{"formula": "La₄Sn₂GeTe₄(0 1 1) slab", "sg": "No. 46", "xc": "ML-DFT (r2SCAN)", "surface energy per unit area [J m⁻²]": 0.51}
{"formula": "Sr₃Pt₈Ga₃", "sg": "No. 71", "xc": "ML-r2SCAN+rVV10", "bulk modulus [GPa]": 126}